Surrogate-model predictions

Pm-3m NdCd(110) on Pm-3m Ti3AlC(100) was studied in ML-r2SCAN+rVV10, where its W_sep equals 2.34 J/m².
Within ML-r2SCAN+rVV10, TaB(001) (Cmcm) with a Sb(01-15) (R-3m) overlayer is found to have a W_sep of 2.23 J/m².
Within ML-r2SCAN+rVV10, Ti3O(10-11) (P-31c) with a NdPt2(110) (Fd-3m) overlayer is found to have a W_sep of 4.03 J/m².
BaSnO3(100) (Pm-3m) with a LaTe(100) (Fm-3m) overlayer was studied in ML-r2SCAN+rVV10 (remark: this method failed a lab check: work of separation), where its W_sep equals 2.44 J/m².
Within ML-r2SCAN+rVV10, RbLaS2(10-14) (R-3m) with an IrO2(100) (P42/mnm) overlayer (remark: this method failed a lab check: work of separation) is found to have a W_sep of 1.43 J/m².
Within ML-r2SCAN+rVV10, PtSi(101) (Pnma) with a NiAl(110) (Pm-3m) overlayer is found to have a W_sep of 2.96 J/m².
Ca3SiO(001) (Pnma) with a Zr5Si3(10-10) (P63/mcm) overlayer was studied in ML-r2SCAN+rVV10 (remark: this method failed a lab check: work of separation), where its W_sep equals 1.26 J/m².
Pnma HfSi(210) on Fd-3m YIr2(100) was studied in ML-r2SCAN+rVV10, where its W_sep equals 4.17 J/m².